According to ML-r2SCAN, melt-quenched amorphous Ti₃₅W₆₅ (remark: a learned potential made the glass) has a formation energy relative to the pure elements of 0.26 eV/atom.